{"compound": "Ga5BiP4", "space_group": "Pmn21", "method": "ML-HSE", "predicted band gap [eV]": 0.5}
{"compound": "Na4Al4Ti2Nb4WO25", "space_group": "P1", "method": "ML-HSE", "predicted band gap [eV]": 4.1}
{"compound": "Na2TlRhO4", "space_group": "P2/m", "method": "ML-HSE", "predicted band gap [eV]": 2.0}
{"compound": "CaLaCdTaO6", "space_group": "P21", "method": "ML-GW (G0W0@HSE06)", "predicted band gap [eV]": 6.4}
{"compound": "K3ZrSeBrF4", "space_group": "C2", "method": "ML-HSE", "predicted band gap [eV]": 4.7}
{"compound": "In3O2Cl5", "space_group": "Pnma", "method": "ML-HSE", "predicted band gap [eV]": 3.6}
{"compound": "Zn5Ni24CrO30", "space_group": "C2/m", "method": "ML-HSE", "predicted band gap [eV]": 2.1}
{"compound": "C10H16O5", "space_group": "P-1", "method": "ML-HSE", "predicted band gap [eV]": 6.0}
{"compound": "Ca3Mg3Ag8Sb4O20", "space_group": "Pna21", "method": "ML-HSE", "predicted band gap [eV]": 1.9}
{"compound": "Na5AgO2Te", "space_group": "P4/mmm", "method": "ML-HSE", "predicted band gap [eV]": 2.6}
{"compound": "CsRb15Bi8Cl40", "space_group": "P1", "method": "ML-HSEsol", "predicted band gap [eV]": 4.2}
{"compound": "NpPaSe4Cl2", "space_group": "C2/c", "method": "ML-HSE", "predicted band gap [eV]": 1.3}
{"compound": "AlTi3S6", "space_group": "C2/c", "method": "ML-HSE", "predicted band gap [eV]": 0.7}
{"compound": "K2ZrI6", "space_group": "R-3", "method": "ML-HSE06+D3", "predicted band gap [eV]": 2.7}
{"compound": "RaPdBr5", "space_group": "Immm", "method": "ML-HSE", "predicted band gap [eV]": 0.1}
{"compound": "Sc2AlBi3O9", "space_group": "Pmm2", "method": "ML-HSE", "predicted band gap [eV]": 3.2}
{"compound": "BaCoO(SbO4)", "space_group": "P212121", "method": "ML-HSE", "predicted band gap [eV]": 2.9}
{"compound": "Sr3Ca5Te8", "space_group": "R-3m", "method": "ML-HSE", "predicted band gap [eV]": 2.3}
{"compound": "Rb10MoAs14O2Ir2I2", "space_group": "P1", "method": "ML-GW (G0W0@HSE06)", "predicted band gap [eV]": 1.9}
{"compound": "Li3MgCaPN4", "space_group": "P21", "method": "ML-HSE", "predicted band gap [eV]": 4.2}
{"compound": "LiCa7Pd3O12F3", "space_group": "P31c", "method": "ML-HSE", "predicted band gap [eV]": 2.9}
{"compound": "SHf2In8O15", "space_group": "Cmc21", "method": "ML-HSE", "predicted band gap [eV]": 2.5}
{"compound": "NaSrAsO4", "space_group": "I-42m", "method": "ML-HSE", "predicted band gap [eV]": 5.9}
{"compound": "RbK2GdTa2O8", "space_group": "P-3m1", "method": "ML-HSE", "predicted band gap [eV]": 5.9}